ML estimates for materials that may not exist (not first-principles results)

1. InGa$_{2}$ in C2/m: ML-r²SCAN+rVV10 K$_{0}$ 55 GPa
2. Sr6Pa3IrPb2F44 in P1: ML-r2SCAN meta-GGA conduction-band effective mass 26.5 m0
3. Zr3InC in Pm-3m, (100) surface: ML-RPBE RPBE adsorption energy of O -2.82 eV
4. In3AlSb4 in P-43m, Sb on In's site: ML-HSE06 hybrid DFT (remark: further charges may be stable) ε(+/0) − E$_{v}$ 0.73 eV